These calculated values have been blurred a little, so none is exact

diamond cubic Si (space group Fd-3m), Al_Si-N_Si complex by approximate HSE06 => Fermi-level-dependent binding energy at mid-gap 1.32 eV
monoclinic HfO2 (space group P21/c), Lu substituting for Hf paired with a single La atom replacing Hf at nearest-neighbour distance by approximate HSE06 (remark: the host may rearrange around La_Hf–Lu_Hf(+2); the host may rearrange around La_Hf(+1)) => pair binding energy (La_Hf(+1) + Lu_Hf(+1) → La_Hf–Lu_Hf(+2)) 1.29 eV